compound	space group	case	functional	remark	result
Ga4CO4	No. 36	-	ML-r²SCAN	-	mean linear CTE at 300 K 3.1 ppm/°C
NiMo2O6	C2/m	-	ML-HSE06	-	high-frequency relative permittivity 6.01
NaSrF6	No. 2	-	ML-r²SCAN	-	effective mass of a hole (m*h) 8.0 mₑ
Pu2O2BrI	P4mm	-	ML-HSE06	-	predicted energy gap 2.48 eV
WAlLa2N5	No. 63	nitrogen-site vacancy	ML-r²SCAN with HSE06 band edges	further charges may be stable	(+/0) donor level above the valence band 1.89 eV
Mg4SiTe3S3	No. 155	-	ML-r²SCAN	-	formation energy from the elements -1.01 eV atom⁻¹
Rh2BaSb2	No. 15	-	ML-r²SCAN+rVV10, quasi-harmonic to first order	-	αV/3 at 300 K (r2SCAN) 9.6 ppm/°C
Cd2LiPSe	No. 160	-	ML-r²SCAN	-	ε_elec from r2SCAN 7.55
In0.1875Ga0.8125As0.125Sb0.875/AlP0.375As0.625 heterojunction, coherently strained to (001)-oriented GaAs	-	-	ML-HSE06 with spin–orbit coupling	this method failed a lab check	valence band offset Ev(In0.1875Ga0.8125As0.125Sb0.875) − Ev(AlAs0.625P0.375) 1.82 eV
monoclinic Hf2Te (001) contact on antifluorite Na2O (110)	-	-	ML-r²SCAN+rVV10 with HSE06 band edges	this method failed a lab check	φBn 0.09 eV
Mo3Ga on GaSb(001)	-	-	ML-r²SCAN	-	interfacial energy 1.45 J m-2
Al	No. 194	Cr at infinite dilution	ML-r²SCAN	-	solution enthalpy referenced to the pure solute element -0.23 eV